Learned estimates of DFT results for possibly hypothetical materials (not simulated directly)

Within an ML model of the study of a defect (r²SCAN+rVV10, against HSE06's band edges), a Li_Zn center in ordered Cd0.75Zn0.25Te [I-42m] (remark: further charges may be stable) is found to have a defect's formation energy in mid-gap, under the growth that favours it of 0.06 eV.

Within ML-r²SCAN+rVV10 with HSE06 band edges, an Al_i center in AlSr3As3 [Cmce] (in the growth that favours it most) (remark: further charges may be stable) is found to have a formation energy with Fermi level in mid gap of 1.97 eV.

A F_Te center in LiScTe2 [P3m1] (in the growth that favours it most) was studied in ML-r²SCAN+rVV10 with HSE06 band edges (remark: further charges may be stable), where its formation energy with Fermi level in mid gap equals 1.07 eV.

A Br_Te center in gallium monotelluride [C2/m] (in the growth that favours it most) was studied in ML-r²SCAN+rVV10 with HSE06 band edges (remark: further charges may be stable), where its formation energy with Fermi level in mid gap equals 1.02 eV.

A Li_Mg center in MgBaAsF [P4/nmm] (in the growth that favours it most) was studied in ML-r²SCAN with HSE06 band edges (remark: further charges may be stable), where its formation energy with Fermi level in mid gap equals -0.03 eV.

Within ML-r²SCAN with HSE06 band edges, a Zr_Y center in AlGaYN3 [Cc] (in the growth that favours it most) (remark: further charges may be stable) is found to have a formation energy with Fermi level in mid gap of -0.02 eV.

Mo on V's site in Mg2V2O7 [P-1] (in the growth that favours it most) was studied in ML-r²SCAN with HSE06 band edges (remark: further charges may be stable), where its formation energy with Fermi level in mid gap equals -0.75 eV.

Interstitial Ag in SrLa2O4 [Pnma] (in the growth that favours it most) was studied in ML-r²SCAN with HSE06 band edges (remark: further charges may be stable), where its formation energy with Fermi level in mid gap equals 2.70 eV.

Within ML-r²SCAN with HSE06 band edges, a Va_As center in HgInZn2As5P4 [P1] (in the growth that favours it most) (remark: further charges may be stable) is found to have a formation energy with Fermi level in mid gap of 1.52 eV.

A P_S center in Zn3Li4S5 [R3m] was studied in an ML model of the study of a defect (r²SCAN, against HSE06's band edges) (remark: further charges may be stable), where its defect's formation energy in mid-gap, under the growth that favours it equals 0.64 eV.

Within ML-r²SCAN with HSE06 band edges, Ge on Te's site in TeGeO3 [P61] (in the growth that favours it most) (remark: further charges may be stable) is found to have a formation energy with Fermi level in mid gap of 2.07 eV.

A Ce_Mg center in magnesium silicon nitride [Pna21] (in the growth that favours it most) was studied in ML-r²SCAN with HSE06 band edges (remark: further charges may be stable), where its formation energy with Fermi level in mid gap equals 1.90 eV.

Within an ML model of the study of a defect (r²SCAN, against HSE06's band edges), Bi on Ge's site in MgBeGe2P4 [I-4] (remark: further charges may be stable) is found to have a defect's formation energy in mid-gap, under the growth that favours it of 1.68 eV.

A Sn_Sb center in NdCa2SbO6 [P21/c] (in the growth that favours it most) was studied in ML-r²SCAN with HSE06 band edges (remark: further charges may be stable), where its formation energy with Fermi level in mid gap equals -0.32 eV.

O vacancy in CaPtP2O7 [Amm2] (in the growth that favours it most) was studied in ML-r²SCAN with HSE06 band edges (remark: further charges may be stable), where its formation energy with Fermi level in mid gap equals 1.95 eV.

Within ML-r²SCAN+rVV10 with HSE06 band edges, a F_S center in P2TeS6 [R3] (in the growth that favours it most) (remark: further charges may be stable) is found to have a formation energy with Fermi level in mid gap of 0.85 eV.

An O_Se center in Ga6Se7 [P21/m] (in the growth that favours it most) was studied in ML-r²SCAN+rVV10 with HSE06 band edges (remark: further charges may be stable), where its formation energy with Fermi level in mid gap equals 0.82 eV.

Interstitial H in Sn2Te5 [C2/m] was studied in an ML model of the study of a defect (r²SCAN+rVV10, against HSE06's band edges) (remark: further charges may be stable), where its defect's formation energy in mid-gap, under the growth that favours it equals 1.35 eV.

Within ML-r²SCAN with HSE06 band edges, an Al_Mg center in MgSrP3O2N5 [P21/c] (in the growth that favours it most) (remark: further charges may be stable) is found to have a formation energy with Fermi level in mid gap of 1.08 eV.

Within ML-r²SCAN with HSE06 band edges, a Va_F center in Nb3Sr7N2F23 [P21/m] (in the growth that favours it most) (remark: further charges may be stable) is found to have a formation energy with Fermi level in mid gap of -0.19 eV.

Within ML-r²SCAN+rVV10 with HSE06 band edges, a Se_Te center in Nb2SiTe4 [P21/c] (in the growth that favours it most) (remark: further charges may be stable) is found to have a formation energy with Fermi level in mid gap of 0.14 eV.

A Si_Ga center in GaInBa2O5 [Imma] (in the growth that favours it most) was studied in ML-r²SCAN with HSE06 band edges (remark: further charges may be stable), where its formation energy with Fermi level in mid gap equals -0.06 eV.

Gd on Cu's site in CuBSeS [Cc] (in the growth that favours it most) was studied in ML-r²SCAN with HSE06 band edges (remark: further charges may be stable), where its formation energy with Fermi level in mid gap equals 4.94 eV.

Within ML-r²SCAN with HSE06 band edges, Mn on Zn's site in Zn3Se2S [Cc] (in the growth that favours it most) (remark: further charges may be stable) is found to have a formation energy with Fermi level in mid gap of -0.01 eV.